Estimates from a network trained on simulations for known or invented materials.

With ML-DFT (r2SCAN), we obtain for tetragonal HfMgMn28Cr2 (I4mm) a ρλ along the most favorable axis of 27.8 ×10⁻¹⁶ Ω m².
With ML-r2SCAN+rVV10, we obtain for orthorhombic Sr11Sc12Sb2P20 (Amm2) a cohesive energy with SOC of 4.74 eV/atom.
Calculations on a monoclinic Ca2FeN2(131) slab (C2/m) (from the bulk band edges) with ML-DFT (r2SCAN) yield a conduction band minimum below the vacuum level of 2.20 eV.
Calculations on rhombohedral SrCaSn2O6 (R-3) with ML-DFT (r2SCAN) yield a conduction-band density-of-states effective mass of 0.39 mₑ.
With ML-r2SCAN and r2SCAN+rVV10, we obtain for BaLaCuTe3 (Cmcm) a double refraction of 0.176.
Calculations on orthorhombic ordered In0.8Ga0.2Sn (Cmmm) with ML-DFT (r2SCAN) yield an imaginary part of the interband dielectric function at 1 eV of 46.1.
Calculations on a substitutional In impurity at the Al site in orthorhombic BaAl4O7 (Pmn21) (growth conditions most conducive to defect formation) with ML-r2SCAN with HSE06 band edges (remark: further charges may be stable) yield a defect formation energy at the valence band maximum (q = -1) of 6.50 eV.
With ML-r2SCAN with HSE06 band edges, we obtain for V3Si in contact with CdS(000-1) (remark: this method failed a lab check) a p-SBH of 1.76 eV.